Estimates only: a machine-learned model predicted what each named method would give, and no value below is a calculation or measurement. Some random noise has been added.

Applied to Al on a host lattice site at the Os/Ge(001) interface (remark: an idealized interface), surrogate r2SCAN gives the dopant segregation energy as about -0.99 eV.
For reference, the surrogate HSE06 neutral-pair binding energy for Sr occupying one Ge site and Hf on a host lattice site side by side in Ge is about 2.14 eV.
We report the surrogate r2SCAN dopant segregation energy (best interface site relative to the semiconductor interior, negative if the interface is preferred) for one O atom in an interstitial position located at the Ge(110)/TaRh3 boundary (remark: an idealized interface) as -1.0 eV.
With the surrogate HSE06 functional, the pair binding energy (energy of the isolated neutral defects minus that of the neutral pair) for Y occupying one Ge site and the Cl interstitial on neighbouring sites in quartz-type GeO2 works out to 2.5 eV.
The neutral-pair binding energy (positive when the pair is more stable than its separate neutral parts) for a complex of one Sn atom in place of a host Si atom and B at an interstitial site at nearest-neighbour separation in zircon, ZrSiO4, according to surrogate HSE06, is 2.11 eV.
The surrogate r2SCAN+rVV10 value of the relaxed work of adhesion for the Cu(111)/N-ended tungsten carbide-type TaN(10-12) interface with 1/3 ML of O (remark: this method has passed no lab check, and failed one on pairs that react) is 0.8 J/m².
In this work, the binding energy (drop in energy from two distant neutral defects to one neutral pair) for a defect pair in BeO (P63mc) with interstitial Cu next to a single Fe interstitial at the surrogate HSE06 level is 0.47 eV.
For zinc-blende GaSb containing interstitial Zr and interstitial Hf as nearest neighbours, the surrogate HSE06 pair binding strength (energy by which the neutral pair lies below its separate neutral constituents) is 0.74 eV.
Checked the surrogate HSE06 neutral-pair binding energy for an extra Pd atom between lattice sites as a nearest neighbour of vanadium at a site normally held by Hf in HfO2 (Pca21) and got 2.37 eV.
Q: What is the surrogate HSE06 neutral binding energy (referenced to the two isolated neutral defects, positive if pairing is favoured) for the first-neighbour pair formed by In on a host lattice site and the F_i defect in germanium? A: about 1.05 eV.
Our surrogate r2SCAN estimate of the minimum segregation energy (interface minus semiconductor interior, at the most favourable site) for Bi at a site normally held by Si at the plane of contact between Sc3Si5 and Si(001) (remark: an idealized interface) is -1.7 eV.
In this work, the pairwise binding energy for the nearest-neighbour configuration of one B atom in an interstitial position and a single Cr atom replacing Ge in germanium (remark: all defects neutral) at the surrogate HSE06 level is about 2.6 eV.
For a system consisting of a monovacancy with two Se substituted in its first shell in Si after capturing the Fe_i defect, the surrogate HSE06 interstitial trapping energy (energy before capture minus energy after, neutral charge states throughout) is about 2.4 eV.
Here the segregation energy (minimum dopant energy over interface sites minus its energy within the semiconductor) for a single B interstitial at the boundary between Si(001) and a film of TaMoN (remark: an idealized interface) is given by surrogate r2SCAN as about -3.85 eV.
For an interstitial O atom placed at the RhSi-on-SiGe(001) interface (remark: an idealized interface), we find the surrogate r2SCAN energy of segregation (dopant at the optimal interface site minus dopant in the semiconductor) to be -0.4 eV.
